At the ML-r2SCAN level, Ga1 Ir1 La5 O12 (P1, #1) shows a vibrational contribution to the free energy at 100 K of 53.1 meV/atom.
According to ML-r2SCAN, Ga1 H8 Mn3 V1 (R3m, #160) has a vibrational contribution to the free energy at 100 K of 144.5 meV/atom.
At the ML-r2SCAN level, Al2 O4 Sn1 (Ama2, #40) shows a vibrational contribution to the free energy at 100 K of 77.0 meV/atom.
According to ML-r2SCAN, Be1 Li1 Sb1 (P6_3/mmc, #194) has a vibrational contribution to the free energy at 100 K of 44.0 meV/atom.
According to ML-r²SCAN+rVV10, BaErCuSe3 (Cmcm) has a vibrational contribution to the free energy at 100 K of 15.8 meV/atom.
According to ML-r2SCAN, O23 Pb8 Ti8 (Pmm2, #25) has a vibrational contribution to the free energy at 100 K of 52.9 meV/atom.
At the ML-r2SCAN level, Cr8 In2 Na1 Ni1 Se16 (F-43m, #216) shows a vibrational contribution to the free energy at 100 K of 27.6 meV/atom.
According to ML-r2SCAN, TaGeO4 (I41/amd) has a vibrational contribution to the free energy at 100 K of 69.4 meV/atom.